Estimates, from a fitted model

Columns: ML-estimated atomic volume Ω [Å³]; ML-estimated total thermal conductivity [W/m·K]; ML-estimated modulus of compression [GPa]; ML-estimated Young's modulus [GPa]; ML-estimated formation enthalpy [eV atom⁻¹]
AlC3NF12: 13.09, 1.91, 13, 20.7, -2.18
TiH14Hf5Se2N2O7: 11.12, 1.95, 60, 85, -1.52
Tl3S2In (Ibam): 27.7, 1.03, 23, 25.7, -0.38
Mo3CsI3Cl4: 31.7, 0.80, 15, 17.5, -1.02
GaCsH8N4: 11.24, 1.75, 24, 35.0, -0.36
Eu2H3Cl: 16.44, 3.28, 36, 63, -1.25
Gd2CuB3: 14.35, 15.5, 110, 182, -0.50
GaCaSiO4F: 11.23, 4.11, 120, 166, -3.15
Sr6K3IO10: 17.61, 1.50, 70, 94, -2.47
Ni2Na2P2O7F2: 11.14, 3.46, 80, 120, -2.37
ZrRb2Si3O9: 14.75, 2.11, 72, 110, -3.15
TiRbCl3: 26.2, 0.96, 20, 28.0, -2.05
CuCaC2O6: 10.84, 3.77, 80, 96, -1.88
GdAsSe: 22.7, 1.85, 80, 108, -1.58
In5AlIO11: 12.60, 2.51, 160, 154, -1.92
V2MnRb2S6: 24.6, 0.95, 23, 30.4, -1.19